{"formula": "VOF3 bilayer", "xc": "ML-r²SCAN+rVV10", "remark": "this method failed a lab check", "W_sep [J/m2]": 0.230}
{"formula": "Sc4MgGeN2", "sg": "P-6m2, hexagonal", "xc": "ML-DFT (r2SCAN)", "shear modulus G [GPa]": 63}